Surrogate-model predictions

compound  space group  system  method  result
ZnO  P63mc  mobile interstitial N [+3], wurtzite  estimated r2SCAN  migration enthalpy 1.19 eV
WSe2  P63/mmc  As interstitial carrying total charge +1, bulk 2H  surrogate r2SCAN  kinetic barrier to long-range diffusion 0.95 eV
BAs  -  Ti atom at an interstitial site, q = +4, zinc-blende  ML-estimated HSE06  activation energy for migration 2.82 eV
α-quartz GeO<sub>2</sub>  -  vanadium diffusing interstitially, q=+5  ML-r2SCAN meta-GGA  migration barrier 1.22 eV
ZrO2  -  Ba on the Zr site paired with a Zr vacancy, q = -6, monoclinic  surrogate HSE06  long-range migration barrier 2.94 eV
SiC  -  +1 state of the interstitial La atom, 4H  ML-predicted r2SCAN  activation energy for migration 2.24 eV
Y3Al5O12  -  diffusing Sb interstitials in the +1 charge state, garnet  ML-r2SCAN  long-range migration barrier 0.76 eV
Cu2O  -  Si on interstitial sites with charge +4, cuprite  estimated HSE06  kinetic barrier to long-range diffusion 1.3 eV
In2O3  Ia-3  Mo migration by the interstitial mechanism, bixbyite, charge +2  surrogate HSE06  migration barrier 1.67 eV
HfSiO4  I41/amd  P_int with charge +1, zircon-type  ML-r2SCAN  migration energy 1.22 eV
β-Ga2O3  -  Sb_int with charge -1  ML-estimated HSE06  rate-limiting migration barrier 0.44 eV
rock-salt MgO  -  B_Mg with a neighbouring V_Mg in the -1 charge state  estimated r2SCAN  migration barrier 2.21 eV
zinc-blende GaP  -  vacancy-assisted O on P sites (with V_P) [+2]  ML-predicted HSE06  hopping barrier for long-range diffusion 2.72 eV
zircon, ZrSiO4  -  Sb atom at an interstitial site, q = +5  estimated r2SCAN  migration barrier 1.81 eV
NiSi2  -  Mn_Si bound to a nearest-neighbour Si vacancy, fluorite-type  ML-r2SCAN  migration barrier 1.79 eV
diamond  -  interstitial Cr, q = 0  estimated r2SCAN  migration barrier 2.79 eV
BeO  P63mc  Pt in interstitial configuration, q = +2, wurtzite  estimated r2SCAN  migration enthalpy 1.68 eV
ZnSe  -  +3 state of F_Se–V_Se pair, zinc-blende  ML-estimated r2SCAN  migration energy 1.59 eV
SnO2  -  C(i) in the 0 charge state, rutile  ML-r2SCAN  hopping barrier for long-range diffusion 1.77 eV
Sc2O3  -  Ta on interstitial sites [+2], bixbyite  estimated r2SCAN  diffusion barrier 2.2 eV
LaAlO3  R-3c  interstitial Se carrying total charge +2, rhombohedral  estimated r2SCAN  migration energy 1.66 eV
Al2O3  -  C on O moving with a neighbouring V_O carrying total charge +2, θ-phase  surrogate r2SCAN  migration barrier 2.81 eV
zinc-blende AlAs  -  F atom at an interstitial site with charge +1  ML-r2SCAN  rate-limiting migration barrier 1.36 eV
GaSb  F-43m  Zr_Ga–V_Ga pair with charge 0, zinc-blende  ML-estimated r2SCAN  diffusion barrier 1.8 eV